Surrogate-model predictions

3C-SiC [F4̄3m], silicon vacancy complexed with a chromium interstitial
functional: ML-predicted HSE06
E_bind (positive if bound) for V_Si (q = 0) + Crᵢ (q = +2) -> (V_Si-Crᵢ) (q = +2): 3.57 eV

monoclinic HfO₂, indium substitutional on hafnium complexed with a potassium interstitial
functional: estimated HSE06
E_bind (positive if bound) for neutral defects: 5.53 eV